{"formula": "PdPtZn", "sg": "Fdd2", "xc": "ML-r2SCAN", "light transmittance τv of a 10 nm layer [%]": 24.0}
{"formula": "RhPd₅Au₂", "sg": "I4/mmm, #139", "xc": "ML-r2SCAN", "light transmittance τv of a 10 nm layer [%]": 22.1}
{"formula": "Sr₂RhPZn₆", "sg": "Fm3̄m, #225", "xc": "ML-r2SCAN", "light transmittance τv of a 10 nm layer [%]": 33.7}
{"formula": "Th₃As₄", "sg": "Pnma, #62", "xc": "ML-r2SCAN+rVV10", "light transmittance τv of a 10 nm layer [%]": 27.1}
{"formula": "Ta₂VW₂Mo₄", "sg": "C2/m, #12", "xc": "ML-r2SCAN", "light transmittance τv of a 10 nm layer [%]": 16.8}
{"formula": "Ba₅Pt₄Zn₄", "sg": "I4/m, #87", "xc": "ML-r2SCAN", "light transmittance τv of a 10 nm layer [%]": 37.2}
{"formula": "Sr2In3CoPPt5", "sg": "P4/mbm", "xc": "ML-r2SCAN", "light transmittance τv of a 10 nm layer [%]": 30.6}
{"formula": "CuAlB", "sg": "P3m1, #156", "xc": "ML-r2SCAN", "light transmittance τv of a 10 nm layer [%]": 26.8}
{"formula": "CaCu₄As₂", "sg": "R3̄m, #166", "xc": "ML-r2SCAN", "light transmittance τv of a 10 nm layer [%]": 22.4}
{"formula": "Ru4TcIr", "sg": "Immm", "xc": "ML-r2SCAN", "light transmittance τv of a 10 nm layer [%]": 7.08}
{"formula": "La6Al3Co19Pt2", "sg": "P-1", "xc": "ML-r2SCAN", "light transmittance τv of a 10 nm layer [%]": 21.9}
{"formula": "Mn₅Pt₆Zn", "sg": "Immm, #71", "xc": "ML-r2SCAN", "light transmittance τv of a 10 nm layer [%]": 13.5}
{"formula": "CaPdAuAl5", "sg": "Imm2", "xc": "ML-r2SCAN", "light transmittance τv of a 10 nm layer [%]": 16.4}
{"formula": "Y₂MgIn₉", "sg": "P4/mmm, #123", "xc": "ML-r2SCAN", "light transmittance τv of a 10 nm layer [%]": 16.7}
{"formula": "InZrS₂", "sg": "P3̄m1, #164", "xc": "ML-r2SCAN+rVV10", "light transmittance τv of a 10 nm layer [%]": 56.1}
{"formula": "Rh₇In₃", "sg": "C2/m, #12", "xc": "ML-r2SCAN", "light transmittance τv of a 10 nm layer [%]": 18.4}